If I recall correctly, MgH12NiC4 has an ML-estimated Poisson's ratio of 0.22. If I recall correctly, CsSi3 [I-4m2] has an ML-estimated elastic stiffness constant C12 of 114 GPa. If I recall correctly, Ga0.4In0.6Sb2Te4 has an ML-estimated band gap of 0.63 eV. If I recall correctly, GeCO4 has an ML-estimated zero-frequency dielectric constant of 6.2. If I recall correctly, In0.87Pd1.13 has an ML-estimated ΔH_f of -0.57 eV per atom. If I recall correctly, RbGaSe3 has an ML-estimated band gap of 2.0 eV. If I recall correctly, Ca8Ba3HgO18Au4 has an ML-estimated bulk modulus of 60 gigapascals. If I recall correctly, AsNi3 has an ML-estimated elastic constant C44 of 52 GPa. If I recall correctly, FeBrO has an ML-estimated ΔH_f of -1.2 eV per atom. If I recall correctly, Sr6Er2Ti4O17 has an ML-estimated mean atomic volume of 12.9 Å³/atom. If I recall correctly, Cs2GeBr3F9 has an ML-estimated χ of 3.77 eV. If I recall correctly, Ru0.25Fe0.75Te2 [Pa-3] has an ML-estimated band gap of 0.21 eV. If I recall correctly, Cd3PClO4 has an ML-estimated band gap of 4.0 eV. If I recall correctly, Li3La2(BO3)3 has an ML-estimated bulk modulus of 105 gigapascals. If I recall correctly, CsTbF4 (Fm-3m) has an ML-estimated zero-frequency dielectric constant of 8.3. If I recall correctly, BaCo2Fe9 has an ML-estimated Debye temperature θ_D of 288 K.